LaPS4 (space group I41/acd, #142), evaluated at temperature T = 300 K
functional: ML-r2SCAN
thermal-conductivity-weighted median phonon group velocity: 2.32 km/s

BaCuCrTe3 (space group P21/m, #11), evaluated at temperature T = 300 K
functional: ML-r²SCAN+rVV10
thermal-conductivity-weighted median phonon group velocity: 1.71 km/s